# Properties predicted by machine learning for possibly hypothetical materials (not first-principles results)

Be2MgSbAs [Cmc21], temperature: 300 K by ML-r²SCAN+rVV10 -> kL (no isotope scattering) 7 W/(m K)
GaSbSe5S2 [I-4], temperature: 300 K by ML-r²SCAN+rVV10 -> kL (no isotope scattering) 1.0 W/(m K)
V3Cd2CuAgO10 [P4/n], temperature: 300 K by ML-r2SCAN -> kL (no isotope scattering) 1.5 W/(m K)
TlAl(CO3)2 [P1], temperature: 300 by ML-r2SCAN -> isotropic average of the lattice thermal conductivity tensor at 300 K without isotopic disorder (phonon Boltzmann equation, r2SCAN meta-GGA) 1.7 W/(m K)
K2CaCdSb2 [P-4m2], temperature: 300 K by ML-r²SCAN+rVV10 -> kL (no isotope scattering) 1.5 W/(m K)
Sc2Ta2Ni9O22 [P2], temperature: 300 K by ML-r²SCAN+U -> kL (no isotope scattering) 7 W/(m K)
Cs4CdIn2Ge20 [P42/mmc], temperature: 300 by ML-r2SCAN -> isotropic average of the lattice thermal conductivity tensor at 300 K without isotopic disorder (phonon Boltzmann equation, r2SCAN meta-GGA) 2.3 W/(m K)
ZnGa2Te3S [P1], temperature: 300 K by ML-r²SCAN+rVV10 -> kL (no isotope scattering) 7 W/(m K)
Sc2Hf5O13 [P-1] by ML-r2SCAN -> isotropic average of the lattice thermal conductivity tensor at 300 K without isotopic disorder (phonon Boltzmann equation, r2SCAN meta-GGA) 5 W/(m K)
Ga2HfS4 [P3m1], temperature: 300 by ML-r²SCAN+rVV10 -> isotropic average of the lattice thermal conductivity tensor at 300 K without isotopic disorder (phonon Boltzmann equation, r2SCAN meta-GGA) 18 W/(m K)
ordered Mg0.5Cd0.5Se [Pmn21] by ML-r2SCAN -> isotropic average of the lattice thermal conductivity tensor at 300 K without isotopic disorder (phonon Boltzmann equation, r2SCAN meta-GGA) 6 W/(m K)
LaBiGa2O6 [Imm2], temperature: 300 K by ML-r2SCAN -> kL (no isotope scattering) 2.3 W/(m K)
CrPO4·H2O [C2/c], temperature: 300 K by ML-r²SCAN+U -> kL (no isotope scattering) 10 W/(m K)
KHf4Ta2N9 [C2/m], temperature: 300 K by ML-r2SCAN -> kL (no isotope scattering) 6 W/(m K)
Ra9Sr3Ca4O16 [Cmmm], temperature: 300 K by ML-r2SCAN -> kL (no isotope scattering) 1.4 W/(m K)
AuAlGeTe4 [I-4] by ML-r²SCAN+rVV10 -> isotropic average of the lattice thermal conductivity tensor at 300 K without isotopic disorder (phonon Boltzmann equation, r2SCAN meta-GGA) 1.3 W/(m K)
Ba2NiZrS5 [Cmc21], at 300 K by ML-r²SCAN+rVV10 -> kL (no isotope scattering) 1.8 W/(m K)
Ba(NO2)2·H2O [P65], at 300 K by ML-r2SCAN -> kL (no isotope scattering) 1.3 W/(m K)
LuTl6Ta7O22 [C2], temperature: 300 by ML-r2SCAN -> isotropic average of the lattice thermal conductivity tensor at 300 K without isotopic disorder (phonon Boltzmann equation, r2SCAN meta-GGA) 1.3 W/(m K)
NbSiAs10P3Os6 [P3212], temperature: 300 by ML-r2SCAN -> isotropic average of the lattice thermal conductivity tensor at 300 K without isotopic disorder (phonon Boltzmann equation, r2SCAN meta-GGA) 15 W/(m K)
Hf3Cu6GeTe9S [I4/mmm], temperature: 300 K by ML-r²SCAN+rVV10 -> kL (no isotope scattering) 1.6 W/(m K)
copper scandium oxide [R-3m], temperature: 300 K by ML-r2SCAN -> kL (no isotope scattering) 25 W/(m K)
Cu3SbBO3 [P212121], temperature: 300 K by ML-r2SCAN -> kL (no isotope scattering) 1.2 W/(m K)
NaAg5Au4I4O26 [P31m], temperature: 300 K by ML-r2SCAN -> kL (no isotope scattering) 2.4 W/(m K)